formula & symmetry & method & remark & result \\
\hline
PtTe$_2$ monolayer in contact with As(0001) & - & ML-r2SCAN+rVV10 with HSE06 band edges & this method failed a lab check & E$_c$ − E$_F$ at the interface 0.44 eV \\
LaSc0.25In0.75O3/KTaO3 on SrHf0.75Sn0.25O3(001) & - & an ML model of a dielectric-dependent hybrid+SOC & this method failed a lab check & valence band offset E$_v$(first layer) − E$_v$(second layer) -0.02 eV \\
OsIn/amorphous Al$_2$O$_3$ gate stack & - & ML-r²SCAN & a learned potential made the glass & rigid work of separation 0.48 J/m² \\
In$_3$IrO$_6$ & No. 146 & ML-r2SCAN+U & - & bulk modulus B$_0$ 186 GPa \\